Q: What does ML-r²SCAN shifted to the HSE06 gap give for Ag3MoF7 (Cm)?
A: The onset of direct absorption at 10 per μm is 3.7 eV.

Q: What does ML-r²SCAN+rVV10 shifted to the HSE06 gap give for orthorhombic AgScSe₃Sn (#63)?
A: The onset of direct absorption at 10 per μm is 2.1 eV.

Task: estimate the ML-r²SCAN+rVV10 shifted to the HSE06 gap result for triclinic CuF₂O₆S₂ (#2).
Answer: onset of direct absorption at 10 per μm 5.2 eV

Task: estimate the ML-r²SCAN+rVV10 shifted to the HSE06 gap result for CaPTe (Pbcn).
Answer: onset of direct absorption at 10 per μm 2.3 eV

Task: estimate the ML-r²SCAN+rVV10 shifted to the HSE06 gap result for monoclinic Ca₃In₂O₆Se₆ (#12).
Answer: onset of direct absorption at 10 per μm 2.8 eV

Task: estimate the ML-r²SCAN shifted to the HSE06 gap result for orthorhombic HfIn₂O₈Se (#65).
Answer: onset of direct absorption at 10 per μm 4.4 eV

Q: What does ML-r²SCAN+U shifted to the HSE06 gap give for triclinic At₄Cs₂F₂U (#2)?
A: The onset of direct absorption at 10 per μm is 4.1 eV.

Q: What does ML-r²SCAN shifted to the HSE06 gap give for cubic FeLiMg₆N₆Rb₂ (#225)?
A: The onset of direct absorption at 10 per μm is 3.0 eV.

Q: What does ML-r²SCAN shifted to the HSE06 gap give for monoclinic IO₈TlY₂ (#12)?
A: The onset of direct absorption at 10 per μm is 4.5 eV.

Q: What does ML-r²SCAN shifted to the HSE06 gap give for monoclinic Al₃LaO₆ (#14)?
A: The onset of direct absorption at 10 per μm is 7.0 eV.

Task: estimate the ML-r²SCAN+U shifted to the HSE06 gap result for K3Ni2O4 (P21/m).
Answer: onset of direct absorption at 10 per μm 2.6 eV

Task: estimate the ML-r²SCAN shifted to the HSE06 gap result for tetragonal Ca₂NNaS (#123).
Answer: onset of direct absorption at 10 per μm 3.4 eV

Q: What does ML-r²SCAN+rVV10 shifted to the HSE06 gap give for monoclinic C₁₂H₁₈Pt₂CuN₆ (#4)?
A: The onset of direct absorption at 10 per μm is 4.4 eV.

Q: What does ML-r²SCAN shifted to the HSE06 gap give for orthorhombic CaCuS₂ScTe (#63)?
A: The onset of direct absorption at 10 per μm is 2.6 eV.

Task: estimate the ML-r²SCAN+rVV10 shifted to the HSE06 gap result for triclinic C₉H₆FSbO₃Ca (#2).
Answer: onset of direct absorption at 10 per μm 4.2 eV

Task: estimate the ML-r²SCAN+rVV10 shifted to the HSE06 gap result for cubic Ag₃NbS₄ (#215).
Answer: onset of direct absorption at 10 per μm 3.3 eV

Task: estimate the ML-r²SCAN+U shifted to the HSE06 gap result for triclinic CuFeFrLa₆O₁₈ (#1).
Answer: onset of direct absorption at 10 per μm 2.5 eV

Task: estimate the ML-r²SCAN shifted to the HSE06 gap result for rhombohedral Dy₆MoO₁₂ (#148).
Answer: onset of direct absorption at 10 per μm 4.0 eV

Q: What does ML-r²SCAN+rVV10 shifted to the HSE06 gap give for Cd3Al2F12 (Ia-3d)?
A: The onset of direct absorption at 10 per μm is 7.9 eV.

Task: estimate the ML-r²SCAN shifted to the HSE06 gap result for monoclinic AgF₆GaMg (#8).
Answer: onset of direct absorption at 10 per μm 7.8 eV

Task: estimate the ML-r²SCAN+rVV10 shifted to the HSE06 gap result for trigonal BaBr₆CsPu (#163).
Answer: onset of direct absorption at 10 per μm 6.1 eV

Task: estimate the ML-r²SCAN shifted to the HSE06 gap + SOC result for orthorhombic ordered Cs₀.₅Li₀.₅LaSe₂ (#63).
Answer: onset of direct absorption at 10 per μm 3.3 eV

Q: What does ML-r²SCAN+rVV10 shifted to the HSE06 gap give for orthorhombic Br₄FInK₂ (#63)?
A: The onset of direct absorption at 10 per μm is 4.8 eV.

Q: What does ML-r²SCAN shifted to the HSE06 gap + SOC give for rhombohedral BaMo₂O₈Tl₂ (#166)?
A: The onset of direct absorption at 10 per μm is 4.6 eV.